ML estimates for known or invented materials

Sr₂CeZnS₅ (space group Cmc2₁) / ML-r2SCAN+rVV10 / shear modulus G 27 GPa
Sc₆Zn₂CO (space group Fm3̄m) / ML-r2SCAN / shear modulus G 83 GPa